Estimates for ideal, clean interfaces

ML-estimated r²SCAN+rVV10 predicts that Rh$_2$P(110) grown on Hf$_3$AlN(010) has a work of separation of 4.32 J m-2.
ML-estimated r²SCAN+rVV10 predicts that TaN(10$\bar{1}$0) (P$\bar{6}$m2) grown on V$_2$B$_3$(111) has a work of separation of 2.45 J m-2.
ML-estimated r²SCAN+rVV10 gives Ru$_5$Si$_3$(100) grown on Ru(0001) a work of separation of 4.88 J m-2.
ML-estimated r²SCAN+rVV10 gives Cu(100) grown on cubic SrZrO$_3$(100) (remark: this method failed a lab check: work of separation) a work of separation of 1.39 J m-2.
ML-estimated r²SCAN+rVV10 gives CuAu(101) on ZrO2-ended BaZrO3(001) (cubic perovskite structure) (remark: this method failed a lab check: a work of adhesion's change between two substrates) a work of separation of 1.08 J m-2.
ML-estimated r²SCAN+rVV10 gives Pmc21 AlGaN2(110) [wurtzite (10-10)] on P63/m Ba4Ta2O9(0001) a work of separation of 1.38 J m-2.
ML-estimated r²SCAN+rVV10 gives Re(0001) deposited on B-ended ZrB$_2$(0001) (aluminium diboride structure) (remark: this method has passed no lab check, and failed one on pairs that react) a work of separation of 5.89 J m-2.
ML-estimated r²SCAN+rVV10 gives P4/nmm ZrS(001) on Fm-3m Ir(111) a work of separation of 2.95 J m-2.
ML-estimated r²SCAN+rVV10 predicts that Ti(0001) on MoB(110) (α-MoB structure) (remark: this method has passed no lab check, and failed one on pairs that react) has a work of separation of 4.92 J m-2.
ML-estimated r²SCAN+rVV10 gives ThSe(100) grown on TbZn(111) a work of separation of 1.7 J m-2.
ML-estimated r²SCAN+rVV10 gives Fe(100) grown on CsH(100) (remark: this method failed a lab check: work of separation) a work of separation of 0.75 J m-2.
ML-estimated r²SCAN+rVV10 predicts that P-3m1 CaMg2Sb2(0001) on P-3m1 MgI2(0001) has a work of separation of 0.19 J m-2.